Machine-learning estimates, not calculations

Q: What does ML-DFT-HSE06 give for a Be-for-Hf substitution adjacent to a Hf vacancy defect in monoclinic HfO2 [P21/c] (remark: shallow levels aren't counted)?
A: The transition level above valence band (-2/-4) is 2.29 eV.